Machine-learning estimates, not calculations

According to ML-predicted r2SCAN+rVV10, La(111) on ZrSi2(001) (C49 structure) (remark: this method has passed no lab check, and failed one on pairs that react) has an interface separation energy of 2.5 J/m².

According to ML-predicted r2SCAN+rVV10, Cu(110) on a Rh2S3(010) substrate (remark: this method failed a lab check: work of separation) has a work of separation per unit area of 2.4 J/m².

According to ML-predicted r2SCAN+rVV10, Fm-3m TiN(100) on P4/nmm BiOBr(001) (remark: this method failed a lab check: work of separation) has a work of separation per unit area of 0.5 J/m².

At the ML-predicted r2SCAN+rVV10 level, HoMg(100) on a hexagonal Si3N4(10-10) substrate (remark: this method failed a lab check: work of separation) shows a work of separation per unit area of 3.5 J/m².

According to ML-predicted r2SCAN+rVV10, MgAl2Se4(0001) on an AlAsO4(0001) substrate has a work of separation per unit area of 0.3 J/m².

According to ML-predicted r2SCAN+rVV10, tetragonal MoO2(001) on a β-W(110) substrate has a work of separation per unit area of 3.5 J/m².

According to ML-predicted r2SCAN+rVV10, PbSe(100) on a PdS(001) substrate has a work of separation per unit area of 0.8 J/m².

At the ML-predicted r2SCAN+rVV10 level, Mg(10-10) on a TbN(100) substrate (remark: this method failed a lab check: work of separation) shows a work of separation per unit area of 1.2 J/m².